{"formula": "Mg2MnSbO6", "sg": "P-1", "xc": "ML-r2SCAN+U", "remark": "without LO-TO splitting", "ω_max(Γ) [1/cm]": 732}
{"formula": "P2Te3", "sg": "C2/m", "xc": "ML-r2SCAN+rVV10", "remark": "without LO-TO splitting", "ω_max(Γ) [1/cm]": 336}
{"formula": "Ba2GaFe3As4O2", "sg": "P-1", "xc": "ML-r2SCANh", "remark": "without LO-TO splitting", "ω_max(Γ) [1/cm]": 590}
{"formula": "ordered Sr0.75Ca0.25O2", "sg": "P4/mmm", "xc": "ML-DFT (r2SCAN)", "remark": "without LO-TO splitting", "ω_max(Γ) [1/cm]": 948}
{"formula": "Fe3SbO6", "sg": "P-3", "xc": "ML-r2SCAN+U", "remark": "without LO-TO splitting", "ω_max(Γ) [1/cm]": 731}
{"formula": "DyOBr", "sg": "R-3m", "xc": "ML-DFT (r2SCAN)", "remark": "without LO-TO splitting", "ω_max(Γ) [1/cm]": 496}
{"formula": "PdHgF6", "sg": "R-3", "xc": "ML-r2SCAN+U", "remark": "without LO-TO splitting", "ω_max(Γ) [1/cm]": 585}
{"formula": "Ba(AsF6)2 (barium hexafluoroarsenate)", "sg": "P1", "xc": "ML-r2SCAN+rVV10", "remark": "without LO-TO splitting", "ω_max(Γ) [1/cm]": 752}
{"formula": "Y3Al5SnO14", "sg": "Pc", "xc": "ML-r2SCANh", "remark": "without LO-TO splitting", "ω_max(Γ) [1/cm]": 840}
{"formula": "BaY2CoO5", "sg": "Immm", "xc": "ML-r2SCAN+U", "remark": "without LO-TO splitting", "ω_max(Γ) [1/cm]": 704}
{"formula": "Na2ZrCl6 (sodium zirconium chloride)", "sg": "R-3", "xc": "ML-r2SCAN+rVV10", "remark": "without LO-TO splitting", "ω_max(Γ) [1/cm]": 321}
{"formula": "Ta11TcGe24", "sg": "Pmmm", "xc": "ML-DFT (r2SCAN)", "remark": "without LO-TO splitting", "ω_max(Γ) [1/cm]": 274}
{"formula": "Y2Te2O7", "sg": "C2/m", "xc": "ML-hybrid DFT (HSE06)", "remark": "without LO-TO splitting", "ω_max(Γ) [1/cm]": 821}
{"formula": "Y2HfO5", "sg": "Cmcm", "xc": "ML-DFT (r2SCAN)", "remark": "without LO-TO splitting", "ω_max(Γ) [1/cm]": 708}
{"formula": "Ra12Mg3Sn3O19", "sg": "C2221", "xc": "ML-r2SCANh", "remark": "without LO-TO splitting", "ω_max(Γ) [1/cm]": 653}
{"formula": "HgAuS", "sg": "C2/m", "xc": "ML-DFT (r2SCAN)", "remark": "without LO-TO splitting", "ω_max(Γ) [1/cm]": 358}